Surrogate-model predictions

ML-r2SCAN+rVV10 predicts that P-4m2 InGaAs2(001) [zincblende (100)] on I-42d ZnSiAs2(101) has a work of separation of 1.27 J/m2. ML-r2SCAN+rVV10 predicts that P-31c Ti3O(10-11) on Pnma SrCO3(101) (remark: this method failed a lab check: work of separation) has a work of separation of 1.22 J/m2. ML-r2SCAN+rVV10 gives a hexagonal Ti5Si3(10-10)/orthorhombic Sr2GeSe4(100) stack (remark: this method failed a lab check: work of separation) a work of separation of 2.26 J/m2. ML-r2SCAN+rVV10 gives an orthorhombic InS(101)/cubic ZrO2(111) stack a work of separation of 0.75 J/m2.